Surrogate-model predictions

ML-predicted HSE06 gives N$_{O}$-Ni$_{i}$ in monoclinic hafnia (P2$_1$/c, no. 14) (remark: shallow levels aren't counted) a transition level above valence band (+4/+3) of 0.93 eV. surrogate HSE06 predicts that Al$_{Zn}$-C$_{O}$ in wurtzite zinc oxide (P6$_3$mc, no. 186) has a binding energy (positive if they attract) (Al_Zn(+1) + C_O(0) → Al_Zn–C_O(+1)) of -0.11 eV. ML-HSE06 gives an Al-on-Si substitution complexed with an interstitial vanadium atom in 4H-silicon carbide a binding energy (positive if they attract) (Fermi level at the conduction band's bottom) of 0.21 eV. ML-estimated HSE06 gives Li on Zr's site next to Mg on Zr's site in monoclinic ZrO2 (P21/c) (remark: shallow levels aren't counted) a transition level above valence band (-1/-3) of 1.73 eV.